Estimates, from a fitted model

Columns: ML-estimated heat of formation [eV/atom]; ML-estimated volume per atom [Å³]
Sc₂PdS₄, -1.67, 20.1
Sr₃N₂, -0.70, 22.8
Gd15Ag5Te25S3, -1.38, 29.1
TlAs, 0.00, 28.5
ClF2, -0.75, 17.65
TbOF, -4.21, 13.45
MgSm₂HfS₆, -2.05, 21.4
Ge2Se, -0.19, 22.9